Provenance: each value below was estimated by a machine-learned model emulating the named method, and none was calculated or measured. Some random noise has been added.

System: a complex of the Cu-on-Ge substitution and an interstitial Hf atom at nearest-neighbour separation in Ge; functional: ML-predicted HSE06; defect binding energy (pair and separate parts all uncharged, positive means bound): 2.3 eV.
For the bulk-to-interface segregation energy for HfSi2 on Ge(110) with an extra B atom between lattice sites at the interface (remark: an idealized interface), the ML-predicted r2SCAN value is -3.0 eV.
ML-predicted HSE06 pairing energy (isolated neutral defects minus neutral pair, positive if bound) for the C_i defect and Zr on the Ge sublattice side by side in SiGe (F-43m): about 2.2 eV.
Going by ML-predicted HSE06, the complex binding energy (sum of the two neutral formation energies minus that of the neutral pair) for a single Sr atom replacing Ge directly beside a single F atom replacing O in quartz-type GeO2 should be 5.53 eV.
Applied to a defect pair in α-quartz SiO2 with one Li atom in an interstitial position next to F substituting for O, ML-predicted HSE06 gives the association energy (energy released on pairing, with all species neutral) as 0.4 eV.
